Machine-learning estimates, not calculations

orthorhombic Si2N2O, +5 state of mobile interstitial P
functional: surrogate r2SCAN
hopping barrier for long-range diffusion: 2.2 eV

beta-Ga2O3 [C2/m], complex of a vacant oxygen site and interstitial nitrogen
functional: ML-predicted HSE06
binding energy (positive if they attract) (Fermi level at the conduction band's bottom): 1.18 eV

alpha-SnO [P4/nmm], complex of a Mg_Sn substitution and Zn replacing a Sn atom
functional: ML-predicted HSE06
binding energy of the neutral pair: 0.22 eV

β-Si3N4, complex of B on the Si site and a missing Si atom
functional: ML-predicted HSE06
pair binding energy at total charge -2: 0.19 eV

quartz-type GeO2, substitutional tantalum on the germanium sublattice beside substitutional scandium on the germanium sublattice
functional: ML-predicted HSE06
binding energy when E_F lies at the host's own trapped hole's level: 0.02 eV

wurtzite AlN [P63mc], hafnium in place of one aluminum atom paired with a manganese atom occupying an aluminum site
functional: estimated HSE06
remark: shallow levels aren't counted
transition level above valence band (0/-1): 5.14 eV

zinc-blende SiGe, nearest-neighbour pair of an extra F atom between lattice sites and K on the Ge sublattice, an ordered alloy
functional: ML-HSE06
remark: shallow levels aren't counted
(0/-1) level measured from the valence band maximum: 0.66 eV

bixbyite Sc2O3, F at an interstitial site and Ca substituting for Sc side by side
functional: ML-HSE06
remark: shallow levels aren't counted
energy of the -1/-2 transition above the valence band top: 1.64 eV

3C-SiC, Ge on Si's site next to interstitial Mn
functional: ML-HSE06
binding energy of the pair in charge state +2: -0.04 eV

monoclinic ZrO2 [P21/c], P_Zr-Na_i pair
functional: ML-estimated HSE06
fixed-charge binding energy (q = -2): 1.56 eV

α-Al2O3, Al_i defect as a nearest neighbour of F occupying one O site
functional: ML-estimated HSE06
binding energy, neutral complex from neutral partners: 3.67 eV

HfO2 [Pca21], interstitial cobalt diffusion, polar orthorhombic, charge -1
functional: ML-r2SCAN
hopping barrier for long-range diffusion: 1.05 eV

2H-MoS2, C on Mo's site next to Zn on Mo's site
functional: surrogate HSE06
remark: shallow levels aren't counted
transition level above valence band (0/-1): 0.34 eV

zinc-blende ZnSe [F-43m], Cl substituting for Se paired with substitutional La on the Zn sublattice
functional: estimated HSE06
remark: shallow levels aren't counted
+2/0 level below the conduction band minimum: 0.21 eV

silicon, interstitial Na adjacent to interstitial C
functional: ML-estimated HSE06
binding energy (positive if they attract) (Fermi level at the conduction band's bottom): 1.12 eV

α-quartz SiO2, one Li atom in place of a host Si atom with the Ga_Si substitutional defect as its nearest neighbour
functional: surrogate HSE06
binding energy (positive if they attract) (Ga_Si(-1) + Li_Si(0) → Ga_Si–Li_Si(-1)): 1.31 eV

hafnon, HfSiO4, complex of a C_Hf substitution and Ta on the Hf site
functional: ML-HSE06
remark: shallow levels aren't counted
+2/+1 charge-state transition energy above the VBM: 0.37 eV

zinc-blende CdTe, Hf_Cd-Hf_Cd complex
functional: estimated HSE06
equilibrium binding energy at the valence band's top: -1.07 eV

ZrSiO4 [I41/amd], Be_Si-Nb_Si pair
functional: ML-HSE06
remark: shallow levels aren't counted
transition level below conduction band (-1/-2): 1.15 eV

BN [F-43m], first-neighbour pair formed by a single Cu interstitial and a single As atom replacing N
functional: surrogate HSE06
binding energy evaluated at the valence band's top: -0.48 eV

TiO2 [P42/mnm], interstitial Se atoms [+6], rutile
functional: estimated r2SCAN
long-range migration barrier: 1.35 eV

ZB GaAs, Zr_Ga substitutional defect as a nearest neighbour of a vacancy left by a missing As atom
functional: surrogate HSE06
remark: shallow levels aren't counted
0/-1 level relative to the VBM: 1.08 eV

MgO [Fm-3m], N at a site normally held by O directly beside Se on the O sublattice
functional: ML-predicted HSE06
remark: shallow levels aren't counted
(+2/+1) level measured from the valence band maximum: 1.26 eV

zinc-blende InP [F-43m], As on In's site next to Li on In's site
functional: ML-estimated HSE06
remark: shallow levels aren't counted
(0/-1) level measured from the valence band maximum: 1.15 eV